The reference value for the ML-estimated hardness of Ba(ORb)2 is 1.94 GPa.